GaGd₃O (Pm3̄m)
functional: ML-r2SCAN+rVV10, quasi-harmonic to first order
mean linear thermal expansion at 300 K by r2SCAN: 11.4 10⁻⁶/K

SmNbB4Te2Os (Pbam)
functional: ML-r²SCAN
mean linear thermal expansion at 300 K: 7.5 ppm/K

Fe₂Si₃Ni (I4/m)
functional: ML-r²SCAN
mean linear thermal expansion at 300 K: 9.1 ppm/K

Pd₂In₈AlZr₉ (Cmmm)
functional: ML-r²SCAN
mean linear thermal expansion at 300 K: 10.4 ppm/K

ZnNbZr₂ (P4̄c2)
functional: ML-r2SCAN, quasi-harmonic to first order
mean linear thermal expansion at 300 K by r2SCAN: 8.8 10⁻⁶/K

AgCu₃ (P4/nmm)
functional: ML-r2SCAN, quasi-harmonic to first order
mean linear thermal expansion at 300 K by r2SCAN: 17.5 10⁻⁶/K

RbDyCdTe3 (Cmcm)
functional: ML-r2SCAN+rVV10, quasi-harmonic to first order
mean linear thermal expansion at 300 K by r2SCAN: 20.4 10⁻⁶/K

CaCu6Sb2 (P4/mmm)
functional: ML-r2SCAN, quasi-harmonic to first order
mean linear thermal expansion at 300 K by r2SCAN: 20.2 10⁻⁶/K

GeSi7 (P-43m)
functional: ML-r²SCAN
mean linear thermal expansion at 300 K: 3.3 ppm/K

TiSb2 (Pnnm)
functional: ML-r²SCAN
mean linear thermal expansion at 300 K: 11.5 ppm/K

MgHfN2 (I41/amd)
functional: ML-r2SCAN, quasi-harmonic to first order
mean linear thermal expansion at 300 K by r2SCAN: 8.4 10⁻⁶/K

Ga₂GeTe₂Pb₁₀O₂₁ (P2₁/c)
functional: ML-r2SCAN, quasi-harmonic to first order
mean linear thermal expansion at 300 K by r2SCAN: 9.8 10⁻⁶/K